Approximate values from a learned model (not calculations)

| crystal | theory | remark | result |
|---|---|---|---|
| cubic K2SnCl6(111) on top of tetragonal ZnSnAs2(100) | ML-r2SCAN+rVV10 with HSE06 band edges | - | valence-band offset (K2SnCl6 minus ZnSnAs2) -3.14 eV |
| monoclinic Al2O3(100) on top of rhombohedral AgScO2(01-12) | ML-r2SCAN+rVV10 with HSE06 band edges | - | valence-band offset (Al2O3 minus AgScO2) -1.36 eV |
| cubic CaS(100) on top of tetragonal Ba2ZrO4(001) | ML-r2SCAN+rVV10 with HSE06 band edges | - | valence-band offset (CaS minus Ba2ZrO4) 1.28 eV |
| tetragonal ZnP2(001) on top of tetragonal CuInS2(103) | ML-r2SCAN+rVV10 with HSE06 band edges | - | valence-band offset (ZnP2 minus CuInS2) -0.19 eV |
| orthorhombic BiGaO3(010) on top of orthorhombic ZrO2(110) | ML-r2SCAN+rVV10 with HSE06 band edges | - | valence-band offset (BiGaO3 minus ZrO2) 0.68 eV |
| cubic CoCr2O4(100) on top of cubic BN(110) | ML-r2SCAN+rVV10 with HSE06 band edges | - | valence-band offset (CoCr2O4 minus BN) 0.09 eV |
| C2/c LaNbO4(22-1) on P-3m1 Pr2O3(0001) | ML-r2SCAN+rVV10 with HSE06 band edges | 4f levels left out | valence-band offset (LaNbO4 minus Pr2O3) -0.53 eV |
| tetragonal CdAs2(110) on top of cubic ZrO2(110) | ML-r2SCAN+rVV10 with HSE06 band edges | - | valence-band offset (CdAs2 minus ZrO2) 2.89 eV |
| P63/mmc MoSe2(0001) on P42/mnm MgF2(110) | ML-r2SCAN+rVV10 with HSE06 band edges | - | valence-band offset (MoSe2 minus MgF2) 6.02 eV |
| trigonal La2O3(0001) on top of orthorhombic BaH2(001) | ML-r2SCAN+rVV10 with HSE06 band edges | - | valence-band offset (La2O3 minus BaH2) -1.00 eV |
| SiO2(101) (P4_12_12) on top of tetragonal Ba2TiSi2O8(100) | ML-r2SCAN+rVV10 with HSE06 band edges | - | valence-band offset (SiO2 minus Ba2TiSi2O8) -0.73 eV |
| rhombohedral RbLaSe2(11-20) on top of trigonal SrMg2N2(0001) | ML-r2SCAN+rVV10 with HSE06 band edges | - | valence-band offset (RbLaSe2 minus SrMg2N2) -0.88 eV |
| orthorhombic CaB2O4(101) on top of monoclinic ScTaO4(010) | ML-r2SCAN+rVV10 with HSE06 band edges | - | valence-band offset (CaB2O4 minus ScTaO4) -0.23 eV |
| tetragonal ZrO2(001) on top of tetragonal BaHCl(001) | ML-r2SCAN+rVV10 with HSE06 band edges | - | valence-band offset (ZrO2 minus BaHCl) -2.15 eV |
| R3m InGaZnO4(11-20) on Pnma Nd2S3(100) | ML-r2SCAN+rVV10 with HSE06 band edges | 4f levels left out | valence-band offset (InGaZnO4 minus Nd2S3) -1.40 eV |
| trigonal SrMg2Sb2(0001) on top of cubic Ca3PN(110) | ML-r2SCAN+rVV10 with HSE06 band edges | - | valence-band offset (SrMg2Sb2 minus Ca3PN) -0.21 eV |
| Fd-3m La2Hf2O7(110) on Cmc21 Ag2GeS3(100) | ML-r2SCAN+rVV10 with HSE06 band edges | - | valence-band offset (La2Hf2O7 minus Ag2GeS3) -1.31 eV |
| tetragonal ZnF2(100) on top of cubic GaAs(111)B | ML-r2SCAN+rVV10 with HSE06 band edges | - | valence-band offset (ZnF2 minus GaAs) -4.85 eV |
| cubic GaP(111)B on top of monoclinic As2S3(010) | ML-r2SCAN+rVV10 with HSE06 band edges | - | valence-band offset (GaP minus As2S3) 1.17 eV |
| TiO2(110) (P4_2/mnm) on top of orthorhombic Bi2TeO5(100) | ML-r2SCAN+rVV10 with HSE06 band edges | - | valence-band offset (TiO2 minus Bi2TeO5) -0.78 eV |
| tetragonal Ca4As2O(101) on top of monoclinic ScNbO4(010) | ML-r2SCAN+rVV10 with HSE06 band edges | - | valence-band offset (Ca4As2O minus ScNbO4) 3.89 eV |
| Fm-3m Na2O(111) on P21/c As2Se3(010) | ML-r2SCAN+rVV10 with HSE06 band edges | - | valence-band offset (Na2O minus As2Se3) 0.39 eV |
| Pnna BiTaO4(010) on I-42d CuAlS2(101) | ML-r2SCAN+rVV10 with HSE06 band edges | - | valence-band offset (BiTaO4 minus CuAlS2) -1.37 eV |
| Pnnm CaCl2(100) on Fm-3m LiF(100) | ML-r2SCAN+rVV10 with HSE06 band edges | - | valence-band offset (CaCl2 minus LiF) 1.17 eV |